* actinium(100) [Fm-3m]/AlO2H(100) [Pnma]: ML-r²SCAN+rVV10 with HSE06 band edges (remark: this method failed a lab check) electron injection barrier 1.97 eV
* thorium(111) [Fm-3m]/boron phosphide (100) [F-43m]: ML-r²SCAN+rVV10 with HSE06 band edges (remark: this method failed a lab check) electron injection barrier 0.90 eV
* Pnma NiGe(001) on I-42m Cu2ZnGeSe4(001): ML-r²SCAN+rVV10 with HSE06 band edges (remark: this method failed a lab check) electron injection barrier 0.03 eV
* CuAu(001) [P4/mmm]/magnesium oxide (100) [Fm-3m]: ML-r²SCAN+rVV10 with HSE06 band edges (remark: this method failed a lab check) electron injection barrier 2.82 eV
* R-3m MoB2(10-14) on Fm-3m BaO(100): ML-r²SCAN+rVV10 with HSE06 band edges (remark: this method failed a lab check) electron injection barrier 0.79 eV
* LaNi2(100) [Fd-3m]/Ba3Nb2O8(01-12) [R-3m], coincidence cell 2: ML-r²SCAN+rVV10 with HSE06 band edges (remark: this method failed a lab check) electron injection barrier 1.26 eV
* Im-3m Li(110) on F-43m SiC(110): ML-r²SCAN+rVV10 with HSE06 band edges (remark: this method failed a lab check) electron injection barrier 0.64 eV
* TaRu(101) [P4/mmm]/barium zinc oxysulfide (011) [Cmcm]: ML-r²SCAN+rVV10 with HSE06 band edges (remark: this method failed a lab check) electron injection barrier 1.21 eV
* platinum silicide (011) [Pnma]/magnesium selenide (100) [Fm-3m]: ML-r²SCAN+rVV10 with HSE06 band edges (remark: this method failed a lab check) electron injection barrier 0.84 eV
* Ti8C5(01-15) [R-3m]/Sr3BiN(100) [Pm-3m]: ML-r²SCAN+rVV10 with HSE06 band edges (remark: this method failed a lab check) electron injection barrier 0.17 eV
* calcium(110) [Fm-3m]/gallium oxide (0001) [R-3c]: ML-r²SCAN+rVV10 with HSE06 band edges (remark: this method failed a lab check) electron injection barrier 0.10 eV
* Cmcm TiSi2(010) on Fd-3m C(110), fit 2: ML-r²SCAN+rVV10 with HSE06 band edges (remark: this method failed a lab check) electron injection barrier 4.35 eV
* Pnma Co2Si(100) on P4/nmm PrOI(001): ML-r²SCAN+rVV10 with HSE06 band edges (remark: this method failed a lab check; 4f levels left out) electron injection barrier 1.15 eV
* niobium diselenide (0001) [P6_3/mmc]/rubidium iodide (100) [Fm-3m]: ML-r²SCAN+rVV10 with HSE06 band edges (remark: this method failed a lab check) electron injection barrier 3.97 eV
* ruthenium(0001) [P6_3/mmc]/Sr3GeO(100) [Pnma]: ML-r²SCAN+rVV10 with HSE06 band edges (remark: this method failed a lab check) electron injection barrier 0.75 eV
* platinum silicide (101) [Pnma]/zinc sulfide (110) [F-43m]: ML-r²SCAN+rVV10 with HSE06 band edges (remark: this method failed a lab check) electron injection barrier 1.67 eV
* ruthenium(10-11) [P6_3/mmc]/magnesium metavanadate (001) [C2/m]: ML-r²SCAN+rVV10 with HSE06 band edges (remark: this method failed a lab check) electron injection barrier 0.70 eV
* Ti2AlN(0001) [P6_3/mmc]/Ag3PSe4(010) [Pmn2_1]: ML-r²SCAN+rVV10 with HSE06 band edges (remark: this method failed a lab check) electron injection barrier 0.84 eV
* molybdenum(110) [Im-3m]/CZTSe(100) [I-4]: ML-r²SCAN+rVV10 with HSE06 band edges (remark: this method failed a lab check) electron injection barrier 0.23 eV
* LiPd(10-10) [P-6m2]/molybdenum disulfide (0001) [P6_3/mmc]: ML-r²SCAN+rVV10 with HSE06 band edges (remark: this method failed a lab check) electron injection barrier 0.56 eV
* trinickel silicide (100) [Pm-3m]/copper indium diselenide (110) [I-42d]: ML-r²SCAN+rVV10 with HSE06 band edges (remark: this method failed a lab check) electron injection barrier -0.23 eV
* Nb5B6(010) [Cmmm]/bismuth tetratitanate (201) [C2/c]: ML-r²SCAN+rVV10 with HSE06 band edges (remark: this method failed a lab check) electron injection barrier 0.43 eV
* tantalum diboride (0001) [P6/mmm]/magnesium oxide (100) [Fm-3m]: ML-r²SCAN+rVV10 with HSE06 band edges (remark: this method failed a lab check) electron injection barrier 2.92 eV
* bismuth(01-12) [R-3m]/copper scandium oxide (11-20) [P6_3/mmc]: ML-r²SCAN+rVV10 with HSE06 band edges (remark: this method failed a lab check) electron injection barrier 2.39 eV